Surrogate-model predictions

Crystal & System & Method & Remark & Result \\
\hline
bixbyite In2O3 & Mg_In-Te_O pair & estimated HSE06 & shallow levels aren't counted & +5/+3 ionization level above the VBM 0.98 eV \\
4H-SiC & nearest-neighbor pair of a Re_Si substitution and Ge at a Si site & estimated HSE06 & shallow levels aren't counted & (-1/-2) level measured from the valence band maximum 3.03 eV \\
α-Al2O3 & Sr on the Al sublattice with Li occupying one Al site as its nearest neighbour & ML-predicted HSE06 & shallow levels aren't counted & -2/-3 thermodynamic level (from VBM) 2.66 eV \\